Task: estimate the ML-HSE06 hybrid DFT result for the (111) surface plane of GaN (Fm3̄c, No. 226) (from the bulk band edges).
Answer: ionisation energy 6.69 eV

Q: What does ML-r2SCAN meta-GGA give for the (100) surface of BaVO2(AsO4) (P21/c) (from the bulk band edges)?
A: The ionisation energy is 7.65 eV.